RbZnAs$_{3}$O$_{9}$ [R32] by ML-hybrid DFT (HSE06) => ε$_{∞}$ 2.76
Ba(ClO$_{3}$)$_{2}$ [Fdd2] by ML-hybrid DFT (HSE06) => ε$_{∞}$ 2.48
CsRbSn$_{2}$P$_{2}$ [P2$_{1}$/m] by ML-hybrid DFT (HSE06) => ε$_{∞}$ 7.00
Li$_{2}$SeCl$_{6}$ [P$\bar{3}$1m] by ML-DFT (r2SCAN) => ε$_{∞}$ (r2SCAN) 4.11
LaRhSbO$_{6}$ [P312] by ML-PBEsol+U => ε$_{∞}$ 5.97
ZnSiO2(OH)2 [C2] by ML-DFT (r2SCAN) => ε$_{∞}$ 2.55
RbY$_{2}$AgS$_{4}$ [Cmcm] by ML-r2SCAN and r2SCAN+rVV10 => ε$_{∞}$ 5.49
Si$_{2}$HfI$_{6}$ [C2] by ML-DFT (r2SCAN) => ε$_{∞}$ (r2SCAN) 5.12
Ra$_{3}$Hf$_{2}$O$_{7}$ [I4/mmm] by ML-DFT (r2SCAN) => ε$_{∞}$ (r2SCAN) 4.21
BiSbO$_{4}$ [P$\bar{1}$] by ML-hybrid DFT (HSE06) => ε$_{∞}$ 4.77
MgAl$_{2}$SiO$_{6}$ [C2] by ML-DFT (r2SCAN) => ε$_{∞}$ (r2SCAN) 2.91
MgHg$_{2}$Se$_{2}$S [Cmc2$_{1}$] by ML-DFT (r2SCAN) => ε$_{∞}$ (r2SCAN) 7.28